Surrogate-model predictions

ML-predicted HSE06 predicts that Li replacing a Si atom paired with P at a Si site in α-quartz SiO2 (remark: shallow levels aren't counted) has an energy of the -1/-2 transition below the conduction band bottom of 4.27 eV.

estimated HSE06 gives the first-neighbour pair formed by a single Ta atom replacing Al and Sc on the Al sublattice in wurtzite AlN (remark: shallow levels aren't counted) a -1/-2 transition level relative to the CBM (downward) of 0.14 eV.